Rough figures, taken from calculations and perturbed at random

crystal, symmetry, system, theory, remark, result
α-quartz SiO2, P3221, nearest-neighbour pair of S occupying one O site and one Al atom in place of a host Si atom, approximate HSE06, -, thermodynamic +2/+1 level above the valence band 1.51 eV
monoclinic ZrO2, P21/c, Mg on Zr's site next to N on O's site, approximate HSE06, -, E_C − ε(0/-3) 2.31 eV
zinc-blende AlAs, F-43m, O_As-V_As pair, approximate HSE06, the host may rearrange around O_As–v_As(+2); O_As–v_As can rearrange into a lower defect; at or just beyond a band edge in HSE06, thermodynamic +4/+2 level above the valence band -0.27 eV
zinc-blende SiGe, F-43m, "Sb_Si substitution beside substitutional P on the Si sublattice, an ordered alloy", approximate HSE06, at or just beyond a band edge in HSE06, transition level above valence band (+1/0) 1.17 eV
w-AlN, -, substitutional Ca on the Al site and substitutional Mg on the Al site on neighbouring sites, approximate HSE06, -, location of ε(+1/0) above the valence band edge 0.66 eV
wurtzite GaN, P63mc, F on N's site next to interstitial H, approximate HSE06, -, binding energy for F_N(+2) + H_i(+1) → F_N–H_i(+3) -0.24 eV
B1 MgO, -, F_O-Sc_Mg complex, approximate HSE06, -, association energy for F_O(+1) + Sc_Mg(0) + e⁻ → F_O–Sc_Mg(0) 0.6 eV
monoclinic HfO2, P21/c, complex of a C_O substitution and a vacant oxygen site, approximate HSE06, C_O–v_O(+6) may not be converged, energy of the +6/+4 transition below the conduction band bottom 3.32 eV
beta-Si3N4, P63/m, O occupying one N site adjacent to the P_Si substitutional defect, approximate HSE06, the host may rearrange around O_N(-1), binding energy (positive if they attract) (O_N(-1) + P_Si(-1) → O_N–P_Si(-2)) 1.92 eV
cubic Sc2O3, Ia-3, single Sc vacancy next to substitutional Zr on the Sc site, approximate HSE06, -, charge-conserving binding energy for Zr_Sc(+1) + v_Sc(-3) → Zr_Sc–v_Sc(-2) 1.11 eV
"crystalline InGaZnO4, with Ga and Zn ordered in rows", -, Mg on Zn's site next to Zn on Ga's site, approximate HSE06, -, E(0/-1) − E_VBM 0.67 eV
ZnSe, F-43m, "interstitial Ru in charge state +2, zinc-blende", approximate HSE06, "The program warned of excitonic_instability at the lowest form or on the highest hop, so an electronic state may not be the lowest; At the highest saddle the closed shell isn't the lowest electronic state; If the spin changes on the way, to 2 unpaired electrons, the barrier in r2SCAN in the smaller cell could be as low as 1.50 eV; If the spin changes on the way, to 4 unpaired electrons, the barrier in r2SCAN could be as low as 1.34 eV", migration barrier (in all three dimensions) 2.71 eV
"Hf0.5Zr0.5O2 in hafnia's polar orthorhombic form, with Hf and Zr in alternate (001) planes", -, O vacancy beside substitutional N on the O sublattice, approximate HSE06, a level of N_O–v_O may be missing, location of ε(0/-1) above the valence band edge 3.63 eV
θ-Al2O3, -, Y_Al-V_Al pair carrying total charge -3, approximate HSE06, -, rate-limiting migration barrier (along [0 1 0]) 3.44 eV
4H-SiC, -, complex of a fluorine atom occupying a carbon site and a phosphorus atom occupying a silicon site, approximate HSE06, -, "complex binding energy, F_C(+1) + P_Si(+1) → F_C–P_Si(+2) 0.02 eV"
bixbyite In2O3, -, substitutional gallium on the indium sublattice next to tungsten replacing an indium atom, approximate HSE06, -, binding energy (positive if they attract) (between neutral defects) -0.02 eV